Estimates, from a fitted model

ML-estimated fundamental gap [eV]:
RbNb3Se1.46S0.54O12: 3.4
Rb2TeS3: 2.3
BaLa2Cu0.2Zn0.8O5: 2.9
Cs2WO0.38Cl5.62: 1.3
K3Ga3Ge7Se0.04S19.96: 3.2
AgSbI4: 1.9
LiSbS2O8: 4.8
LiFeS2: 1.2